Estimates for ideal, clean interfaces

Formula; Functional; Remark; Result
film of La(111) on litharge-structured SnO(001); ML-r2SCAN+rVV10; this method failed a lab check: a work of adhesion's change between two substrates; interface separation energy 0.95 J/m²
Fm-3m PaAs(100) on F-43m AlSb(110); ML-r2SCAN+rVV10; this method failed a lab check: work of separation; work of separation per unit area 0.83 J/m²
TiSi(210)/NbP(001) stack; ML-r2SCAN+rVV10; -; work of separation per unit area 3.65 J/m²
Bi(0001)/ScPt3(100) stack; ML-r2SCAN+rVV10; -; work of separation per unit area 2.18 J/m²
I-4 Ni3P(110) on Fd-3m MgCu2(111); ML-r2SCAN+rVV10; -; work of separation per unit area 2.88 J/m²
Pt(100)/TbZn(110) stack; ML-r2SCAN+rVV10; -; work of separation per unit area 4.85 J/m²
Fm-3m Pb(100) on P21 HfZrO4(001) [ferroelectric hafnia (100)]; ML-r2SCAN+rVV10; this method failed a lab check: work of separation; work of separation per unit area 0.5 J/m²
Cs2PtCl6(100)/monoclinic HfZrO4(001) [ferroelectric hafnia (100)] stack; ML-r2SCAN+rVV10; -; work of separation per unit area 0.24 J/m²
Rh2P(110)/YGe3(021) stack; ML-r2SCAN+rVV10; -; work of separation per unit area 2.75 J/m²
LaNi2(110)/Ti(10-11) stack; ML-r2SCAN+rVV10; -; work of separation per unit area 3.56 J/m²
TmAu(100)/BaAg5(11-21) stack; ML-r2SCAN+rVV10; -; work of separation per unit area 2.16 J/m²
PbZrO3(001)/KH(100) stack; ML-r2SCAN+rVV10; -; work of separation per unit area 1.51 J/m²
P3112 V6C5(0001) on Fm-3m GeTe(100); ML-r2SCAN+rVV10; this method failed a lab check: work of separation; work of separation per unit area 1.85 J/m²
Sr2NBr(10-14)/CsF(110) stack; ML-r2SCAN+rVV10; -; work of separation per unit area 0.47 J/m²
ScPt(111)/Bi2S3(100) stack; ML-r2SCAN+rVV10; this method failed a lab check: work of separation; work of separation per unit area 1.98 J/m²
Co2AlSi2(0001)/PtCoO2(0001) stack; ML-r2SCAN+rVV10; -; work of separation per unit area 5.64 J/m²
Hf3Al3C5(0001)/LuIr2(111) stack; ML-r2SCAN+rVV10; -; work of separation per unit area 3.76 J/m²
In(001)/AlTaO4(010) stack; ML-r2SCAN+rVV10; this method failed a lab check: work of separation; work of separation per unit area 0.54 J/m²
YAg(110)/Nd2O2Se(0001) stack; ML-r2SCAN+rVV10; this method failed a lab check: work of separation; work of separation per unit area 1.45 J/m²
PrHg(111)/Li3Sb(111) stack; ML-r2SCAN+rVV10; this method failed a lab check: work of separation; work of separation per unit area 1.17 J/m²
Hf3Si2(100)/Ir(110) stack; ML-r2SCAN+rVV10; -; work of separation per unit area 5.93 J/m²
KBr(100)/AgCl(110) stack; ML-r2SCAN+rVV10; -; work of separation per unit area 0.4 J/m²
R-3m PdCoO2(01-15) on P63/mmc Co(0001); ML-r2SCAN+rVV10; -; work of separation per unit area 2.37 J/m²
Te4O9(0001)/CdTe(111)B stack; ML-r2SCAN+rVV10; -; work of separation per unit area 0.46 J/m²